Estimates for ideal, clean interfaces

cubic C(110) covered by MgB2(10-11) by surrogate r²SCAN+rVV10 (remark: this method failed a lab check: work of separation) -> work of separation 3.3 J/m²
Cd(0001) in contact with RhSi(110) (FeSi structure) by surrogate r²SCAN+rVV10 (remark: this method has passed no lab check, and failed one on pairs that react) -> work of separation 1.6 J/m²
RbHoO2(10-14) covered by Hf5Si3(0001) by surrogate r²SCAN+rVV10 (remark: this method failed a lab check: work of separation) -> work of separation 1.7 J/m²
TiIr3(110) covered by Nb2AlC(0001) by surrogate r²SCAN+rVV10 -> work of separation 6.2 J/m²